Estimates, from a fitted model

ML-estimated atomic volume [Å³]:
Hg3K2S4 | 26.3
Tl2AgSe2 | 26.6